Predictions of a model fitted to DFT for possibly hypothetical materials (not calculations)

formula  symmetry  case  functional  result
monoclinic C19H13ClO2  P21, #4  -  ML-r2SCAN meta-GGA  directionally averaged lattice thermal conductivity κl at 300 K for a monoisotopic composition (Peierls–Boltzmann equation, r2SCAN) 1.35 W/m-K
monoclinic Zr2WSe7  C2, #5  (10-1) face  ML-r2SCAN+rVV10  surface energy γ 0.25 J m-2